These calculated values have been blurred a little, so none is exact

According to approximate HSE06, the Nb_Mo substitutional defect in the first coordination shell of a single Mo vacancy in 2H-MoS2 has a transition level above valence band (-1/-2) of 0.77 eV.
At the approximate HSE06 level, Pd occupying one Si site paired with interstitial H at nearest-neighbour distance in diamond cubic Si (space group Fd-3m) shows a ε(+1/0) − E_V of 0.22 eV.
According to approximate HSE06, F at a site normally held by O as a nearest neighbour of the O monovacancy in A-type La2O3 has an energy lowering upon pairing, F_O(-1) + v_O(0) → F_O–v_O(-1) of 0.48 eV.
At the approximate HSE06 level, interstitial Pt carrying total charge 0 in ZrO2 (space group P21/c) (monoclinic) (remark: The lowest form's or the saddle's largest moves, in the smaller cell and then in HSE06, add up to over 0.8 Å, so HSE06's value is less sure) shows a migration barrier (within the (1 0 0) plane) of 2.02 eV.
At the approximate HSE06 level, a complex of Ga on the Al site and Y substituting for Al in wurtzite AlN (space group P63mc) shows a binding energy of the complex formed via Ga_Al(0) + Y_Al(0) → Ga_Al–Y_Al(0) of -0.58 eV.
At the approximate HSE06 level, B on the Be site in wurtzite BeO shows a ε(-1/-3) above the valence band maximum of 7.93 eV.
At the approximate HSE06 level, La on Zr's site next to Mg on Hf's site in HfZrO4 (space group Pc) (an ordered alloy) (remark: the host may rearrange around La_Zr–Mg_Hf(0); the host may rearrange around Mg_Hf(0)) shows a binding energy for all-neutral constituents of 1.59 eV.
At the approximate HSE06 level, a complex of Al substituting for Ti and Mg substituting for Ti at nearest-neighbour separation in rutile TiO2 (space group P42/mnm) (remark: sensitive to the host's soft mode) shows a binding energy for Al_Ti(0) + Mg_Ti(0) → Al_Ti–Mg_Ti(0) of 0.95 eV.
At the approximate r2SCAN level, Mg(In) diffusing via V(In) carrying total charge -4 in In2O3 (space group Ia-3) (bixbyite) (remark: The guest and the vacancy have formal charges of one sign, so they may repel, and be kept together only by the definition) shows a migration barrier (in all three dimensions) of 2.93 eV.
At the approximate HSE06 level, N on the O site beside a F_O substitution in α-Al2O3 shows a transition level above valence band (0/-2) of 8 eV.
According to approximate HSE06, As in place of one Si atom next to Be on the Si site in 4H-SiC has a (0/-1) level measured from the valence band maximum of 0.93 eV.
At the approximate HSE06 level, interstitial N diffusion in ZnO (space group P63mc) (wurtzite, charge +1, unpaired electrons: 2) shows a migration energy (in all three dimensions) of 3.01 eV.
At the approximate HSE06 level, F on O's site next to Ti on Hf's site in HfSiO4 (space group I41/amd) shows a neutral-state association energy of 3.29 eV.
At the approximate HSE06 level, interstitial Li beside a N_As substitution in cubic GaAs shows a complex binding energy for total charge +1 of -0.26 eV.
At the approximate HSE06 level, the V_As-H_i pair in zinc-blende BAs (remark: v_As–H_i(0) can rearrange into a lower defect; v_As–H_i can rearrange into a lower defect; v_As(0) can rearrange into a lower defect) shows a binding energy (positive if they attract) (between neutral defects) of 4.18 eV.
According to approximate HSE06, the O_i defect in the first coordination shell of an extra O atom between lattice sites in InGaZnO4 (space group P2/m) (an ordered alloy) has a binding energy of the pair in charge state -2 of 0.66 eV.